Estimates from a network trained on simulations (not calculations):

Q: What does ML-r²SCAN+rVV10 with HSE06 band edges give for P42/mnm CoF2(100) on Fd-3m Ge(110), fit 2?
A: The VBO (CoF₂ relative to Ge) is -2.94 eV.

Task: estimate the ML-r²SCAN+rVV10 with HSE06 band edges result for a film of SnTe (110) [Fm-3m] on Si (100) [Fd-3m].
Answer: VBO (SnTe relative to Si) 0.62 eV

Task: estimate the ML-r²SCAN+rVV10 with HSE06 band edges result for a film of TbNiSb (110) [F-43m] on LaInO₃ (100) [Pnma] (remark: 4f levels left out).
Answer: VBO (TbNiSb relative to LaInO₃) 3.24 eV

Q: What does ML-r²SCAN+rVV10 with HSE06 band edges give for P63/m Si3N4(10-10) on Pnnm FeAs2(101)?
A: The VBO (Si₃N₄ relative to FeAs₂) is -1.36 eV.

Task: estimate the ML-r²SCAN+rVV10 with HSE06 band edges result for C2/m As2Te3(001) on I4/mmm Ba2ZrS4(001).
Answer: VBO (As₂Te₃ relative to Ba₂ZrS₄) 1.03 eV

Task: estimate the ML-r²SCAN+rVV10 with HSE06 band edges result for a film of Al₅C₃N (0001) [P6₃/mmc] on HfO₂ (010) [Pbca].
Answer: VBO (Al₅C₃N relative to HfO₂) 2.95 eV

Q: What does ML-r²SCAN+rVV10 with HSE06 band edges give for a film of CuGaSe₂ (110) [I-42d] on Sc₂Si₂O₇ (010) [C2/m]?
A: The VBO (CuGaSe₂ relative to Sc₂Si₂O₇) is 3.12 eV.

Q: What does ML-r²SCAN+rVV10 with HSE06 band edges give for a film of MgTe₂ (110) [Pa-3] on Sb₂Te₃ (0001) [R-3m]?
A: The VBO (MgTe₂ relative to Sb₂Te₃) is -0.40 eV.

Q: What does ML-r²SCAN+rVV10 with HSE06 band edges give for F-43m NbFeSb(110) on Fd-3m Ge(100), fit 4?
A: The VBO (NbFeSb relative to Ge) is -0.55 eV.

Q: What does ML-r²SCAN+rVV10 with HSE06 band edges give for a film of BaCu₂O₂ (101) [I4₁/amd] on TlCl (110) [Pm-3m]?
A: The VBO (BaCu₂O₂ relative to TlCl) is 0.92 eV.

Q: What does ML-r²SCAN+rVV10 with HSE06 band edges give for a film of Sr₂NI (0001) [R-3m] on MoO₃ (100) [Pnma]?
A: The VBO (Sr₂NI relative to MoO₃) is 2.39 eV.

Task: estimate the ML-r²SCAN+rVV10 with HSE06 band edges result for a film of OsAs₂ (010) [Pnnm] on Bi₄Si₃O₁₂ (110) [I-43d].
Answer: VBO (OsAs₂ relative to Bi₄Si₃O₁₂) 1.80 eV